Estimated by a model fitted to DFT

[ML-estimated HSE06] HfZrO4 (Pc), V_O vacancy beside Fe in place of one Zr atom, an ordered alloy: binding energy evaluated at the conduction band's bottom = 0.22 eV
[estimated HSE06] wurtzite GaN, Hf on Ga's site next to interstitial Cl: fixed-charge binding energy for Hf_Ga(+1) + Cl_i(0) → Hf_Ga–Cl_i(+1) = 0.47 eV
[ML-r2SCAN] ZnTe (F-43m), migration of interstitial In, zinc-blende, charge +3: migration barrier = 1.21 eV
[ML-predicted HSE06] beta-Si3N4 (P63/m), substitutional Ge on the Si site directly beside Mn substituting for Si (remark: shallow levels aren't counted): +1/0 thermodynamic level (from VBM) = 1.24 eV
[ML-estimated HSE06] rutile SnO2, complex of Cd on the Sn sublattice and S at a site normally held by O at nearest-neighbour separation: binding energy with pair and constituents neutral = 2.9 eV
[ML-HSE06] zinc-blende GaAs, Be on Ga's site next to Te on As's site: binding energy (positive if they attract) (Be_Ga(-1) + Te_As(+1) → Be_Ga–Te_As(0)) = 0.48 eV
[ML-predicted HSE06] α-quartz SiO2, As_O-N_O complex: binding energy when E_F lies at mid-gap = 1.96 eV
[estimated r2SCAN] TiO2, +1 state of As in interstitial configuration, anatase: diffusion barrier = 1.23 eV
[ML-estimated HSE06] zircon-type HfSiO4, La on Hf's site next to P on O's site: pair binding energy at total charge -2 = -0.39 eV
[estimated HSE06] WS2 (P63/mmc), interstitial Sn diffusion, bulk 2H, charge +4: migration barrier = 1.68 eV
[estimated HSE06] ZrO2 (P42/nmc), boron migration by the interstitial mechanism, tetragonal, charge -1: migration barrier = 1.71 eV
[ML-HSE06] bixbyite In2O3, vacancy left by a missing O atom and interstitial Cr on neighbouring sites (remark: shallow levels aren't counted): +2/+1 level below the conduction band minimum = 0.22 eV
[estimated HSE06] cubic BN, Cu on B's site next to F on N's site (remark: shallow levels aren't counted): position of the -1/-2 level above the VBM = 5.16 eV
[surrogate HSE06] 4H-SiC, P on the C site paired with the Si vacancy (remark: shallow levels aren't counted): -2/-3 ionization level above the VBM = 2.78 eV
[ML-estimated HSE06] monoclinic HfO2 (P21/c), nearest-neighbour pair of substitutional Cu on the Hf site and substitutional N on the O site: fixed-charge binding energy (q = 0) = 2.64 eV
[ML-estimated HSE06] AlAs (F-43m), interstitial Ge atom with charge -2, zinc-blende: migration enthalpy = 1.05 eV
[ML-predicted r2SCAN] NiSi2 (Fm-3m), Pd_Si with a neighbouring V_Si, fluorite-type: migration barrier = 1.93 eV
[estimated HSE06] MgO (Fm-3m), Bi_i in the +1 charge state, rock-salt: migration enthalpy = 1.23 eV
[ML-estimated r2SCAN] wurtzite BeO, Cu substituting Be and migrating via a Be vacancy with charge -3: diffusion barrier = 1.85 eV
[ML-HSE06] zincblende SiGe, vanadium at an interstitial site adjacent to cobalt at an interstitial site, an ordered alloy: pairing energy for EF at midgap (> 0 is attractive) = 0.18 eV
[ML-estimated HSE06] germanium, Sn_Ge-Ni_i complex: binding energy (positive if they attract) (Sn_Ge(0) + Ni_i(0) → Sn_Ge–Ni_i(0)) = -0.03 eV
[surrogate HSE06] Cu2O (Pn-3m), V_O defect in the first coordination shell of the C_O substitutional defect: binding energy (positive if they attract) (C_O(0) + v_O(0) → C_O–v_O(0)) = 0.28 eV
[estimated HSE06] zinc-blende CdTe, Mn on Cd's site next to interstitial Cr: binding energy, neutral complex from neutral partners = 0 eV
[ML-estimated HSE06] α-Al2O3 (R-3c), La atom occupying an Al site beside Ga at an Al site (remark: shallow levels aren't counted): +1/0 thermodynamic level (from VBM) = 0.87 eV